crystal  symmetry  system  theory  result
C12H13O9Rb  P-1  -  ML-r²SCAN  electronic dielectric permittivity εel (r2SCAN meta-GGA) 2.59
Ag2ZnSiTe3S  P21/c  (1 1 0) slab  an ML model of the study of adsorption in HSE06 (starting from r2SCAN's structures)  hydrogen adsorption energy calculated with the HSE06 hybrid functional 0.73 eV
Mn5Al4Si  C2/m  (1 3 0) slab  ML-r²SCAN  work function φ 4.36 eV
Y4TaZn2Al  R-3m  -  ML-r²SCAN  bulk modulus 70 GPa